Approximate values: calculated results with some random noise added.

Using approximate DFT-r2SCAN, we find that the migration barrier (within the (0 0 1) plane) for Ar migration by the interstitial mechanism in YOF (R-3m, rhombohedral, charge 0) is about 0.7 eV.
Modelling antimony substituted for arsenic at the interface of In₀.₅Al₀.₅As grown on In₀.₅Ga₀.₅As(001) (1.44×10¹⁴/cm²) with approximate DFT-r2SCAN, one finds that the segregation energy (from the interior of In0.5Al0.5As) is about -0.10 eV.
In the approximate DFT-HSE06 description of Ga on Al's site next to Hf on Al's site in theta-Al2O3 (C2/m), the binding energy (positive if they attract) (Fermi level at the valence band's top) is -0.36 eV.
Based on approximate DFT-HSE06, the metastable transition level above valence band (+4/+3) for a C dopant on an O site complexed with an Y dopant on a Hf site in monoclinic ZrHfO₄ (Pc, no. 7, ordered arrangement of the alloy atoms) (remark: the host may rearrange around C_O–Y_Hf(+3)) is estimated at 1.5 eV.
With exchange and correlation described by approximate DFT-r2SCAN, the lowest energy found relative to the nearest pair (charge +3, 3.73 Å apart) for a B dopant on a Ga site complexed with a N-site vacancy in GaN is about 1.6 eV.
In the case of the Cu(Re) alloy at 650 K, the free energy of segregation to grain boundaries from approximate DFT-r2SCAN is about -0.29 eV.
Here the segregation energy per defect for a (101̄5) grain boundary in ruthenium where C occupies void 3 and O replaces the host atom at the compressed site is given by approximate DFT-r2SCAN as about -1.85 eV.
In this work, the electron barrier for P63/mmc Tc(10-10) on Pnma GeS(100) (remark: this method failed a lab check: a barrier's change between two metals on one substrate) at the approximate r²SCAN+rVV10 with HSE06 band edges level is 0.32 eV.
Next is an In₀.₆₈₇₅Al₀.₃₁₂₅As₀.₁₈₇₅P₀.₈₁₂₅/InP heterostructure on a (001) InP substrate, where approximate HSE06 + spin-orbit coupling puts the electron barrier from the first layer into the second at -0.23 eV.
In the case of a F dopant on an O site complexed with a La dopant on a Hf site in monoclinic ZrHfO₄ (Pc, no. 7, ordered arrangement of the alloy atoms), the transition level below conduction band (+1/0) from approximate DFT-HSE06 is about 4.7 eV.
